Neural-network predictions for materials that may not exist (not first-principles results):

monoclinic GdLaO3 (space group C2/c) by ML-r2SCAN+rVV10 → modulus of elasticity 129 GPa
Th4SnGeC2 (space group P321) by ML-DFT (r2SCAN) → modulus of elasticity 116 GPa
orthorhombic HfMo5Sr6 (space group Immm) by ML-DFT (r2SCAN) → modulus of elasticity 47.8 GPa
rhombohedral Co8MoO24Tc4W3 (space group R-3) by ML-r2SCAN+U → modulus of elasticity 212 GPa
tetragonal AgAl3Y (space group I4mm) by ML-DFT (r2SCAN) → modulus of elasticity 121 GPa
hexagonal Al3Li2Sn5 (space group P6/mmm) by ML-DFT (r2SCAN) → modulus of elasticity 42.9 GPa
orthorhombic CoIn2Sn (space group Imm2) by ML-DFT (r2SCAN) → modulus of elasticity 75 GPa
orthorhombic AgCsI2 (space group Cmcm) by ML-r2SCAN+rVV10 → modulus of elasticity 17.5 GPa
tetragonal S4SiZn2 (space group I-4) by ML-r2SCAN+rVV10 → modulus of elasticity 79 GPa
monoclinic Mn5Ni3Sb6Ti2 (space group C2/m) by ML-DFT (r2SCAN) → modulus of elasticity 107 GPa
orthorhombic CFe6 (space group Cmcm) by ML-DFT (r2SCAN) → modulus of elasticity 197 GPa
rhombohedral Mo15Se19 (space group R-3c) by ML-DFT (r2SCAN) → modulus of elasticity 40.9 GPa
orthorhombic Cl2Gd2Hf3O8 (space group Pbcn) by ML-r2SCAN+rVV10 → modulus of elasticity 121 GPa
Hf3OsCu2 (space group P-3m1) by ML-DFT (r2SCAN) → modulus of elasticity 157 GPa
Zn2HfB (space group P63/mmc) by ML-DFT-PBEsol → modulus of elasticity 158 GPa
Tm2OS2 (space group Pnma) by ML-DFT (r2SCAN) → modulus of elasticity 113 GPa
monoclinic BrCaO (space group P21/m) by ML-r2SCAN+rVV10 → modulus of elasticity 40.2 GPa
tetragonal Cu5Mn4Ti (space group P-4) by ML-DFT (r2SCAN) → modulus of elasticity 131 GPa
rhombohedral CsF3Ge (space group R-3) by ML-r2SCAN+U → modulus of elasticity 19.4 GPa
tetragonal Ba3KO9Os2 (space group P-42m) by ML-DFT (r2SCAN) → modulus of elasticity 84 GPa
hexagonal Al3Ca3NiP2Pt4 (space group P63/mmc) by ML-DFT (r2SCAN) → modulus of elasticity 121 GPa
monoclinic Ge4Mn2Pt (space group C2/m) by ML-DFT (r2SCAN) → modulus of elasticity 129 GPa
triclinic Ba3F18InScZn7 (space group P1) by ML-DFT (r2SCAN) → modulus of elasticity 57 GPa
Be2AlSbTe2 (space group Imm2) by ML-r2SCAN+rVV10 → modulus of elasticity 92 GPa
La2Pt2Ni (space group P4/mbm) by ML-DFT (r2SCAN) → modulus of elasticity 67 GPa
orthorhombic CeN4Ti2 (space group Cmcm) by ML-DFT (r2SCAN) → modulus of elasticity 347 GPa
orthorhombic MoRu2V3 (space group Cmmm) by ML-DFT (r2SCAN) → modulus of elasticity 309 GPa
ZrPtAl2 (space group I4/mmm) by ML-DFT (r2SCAN) → modulus of elasticity 173 GPa
orthorhombic Al13CoFe7Ta (space group Pmmn) by ML-DFT (r2SCAN) → modulus of elasticity 235 GPa
tetragonal BHf3 (space group P42/n) by ML-DFT (r2SCAN) → modulus of elasticity 192 GPa
Mg2AuZn3 (space group R-3m) by ML-DFT (r2SCAN) → modulus of elasticity 131 GPa
trigonal O4SeZn5 (space group P3m1) by ML-DFT (r2SCAN) → modulus of elasticity 101 GPa